| Crystal | Symmetry | Case | Method | Remark | Result |
|---|---|---|---|---|---|
| Sc3AsNb2 | #26 | - | ML-r²SCAN | - | estimated band gap 0.00 eV |
| CrMg | #123 | magnesium–chromium anti-site defect pair, charge: 0 | ML-r²SCAN | - | formation energy of a close antisite pair 0.52 eV |
| 4H-SiC/Ta0.7Dy0.3O2.2 interface | - | - | ML-r²SCAN with hybrid band edges | a learned potential made the glass; this method failed a lab check; 4f levels left out | conduction band offset of the insulator with respect to the semiconductor 0.32 eV |
| GaTiAsO6 | #33 | - | ML-r²SCAN | - | electron effective mass 2.03 m_e |
| amorphous Co81P14Fe5 | - | - | ML-r²SCAN | a learned potential made the glass; the modulus is about 15% above a fully relaxed glass's | elastic modulus 159 GPa |
| Ba3ZnGa3Au6 | C2 | (20-1) surface | an ML model of the study of adsorption in HSE06 (starting from r²SCAN's structures) | - | ΔE_H* (HSE06) -0.17 eV |
| P4/nmm AgLaOS(001) on P3121 GaPO4(0001) | - | - | ML-r²SCAN+rVV10 with HSE06 band edges | - | valence band offset of the film with respect to the substrate 2.70 eV |
| VCu2 | #71 | (101) surface plane | ML-r²SCAN | - | work function Φ 4.49 eV |